ML estimates for real and hypothetical materials (not simulated directly):

| Compound | Symmetry | Theory | Energy of formation [eV per atom] |
|---|---|---|---|
| monoclinic HfRhAu | P2₁/c, #14 | ML-r2SCAN meta-GGA | -0.75 |
| tetragonal TiHoSn | I4/mmm, #139 | ML-r2SCAN meta-GGA | -0.61 |
| LaAgRuCu | F-43m | ML-r2SCAN meta-GGA | 0.06 |
| tetragonal Cr₂₀In₂₄FeOs₃ | P4/mmm, #123 | ML-r2SCAN meta-GGA | 0.09 |